Approximate values from a learned model for real and hypothetical materials (not first-principles results)

With ML-r2SCAN, we obtain for the (100) facet of Cu33Pt7 (space group P1) a surface energy σ of 1.7 J/m².
With ML-r2SCAN, we obtain for a Ni2In3/AlGaAs2 (001) Schottky junction an interface energy E_int of 0.9 J/m².
Calculations on a-SiO2/a-HfO2 (oxide layer: 50% La + 50% Sc) with ML-r2SCAN (remark: a learned potential made the glass; this method failed a lab check; the HfO2 is largely crystalline) yield a Vth change of -0.42 V.
With ML-r²SCAN+rVV10, we obtain for cubic RuAl (110) with a cubic TaN (100) overlayer, fit 2 (remark: this method failed a lab check) a W_sep of 3.6 J/m².